{"formula": "2L-Nb2AgTe4", "xc": "ML-r2SCAN+rVV10", "remark": "this method failed a lab check", "separation work [J/m²]": 0.45}
{"formula": "bilayer Ti2PSe2", "xc": "ML-r2SCAN+rVV10", "remark": "this method failed a lab check", "separation work [J/m²]": 0.37}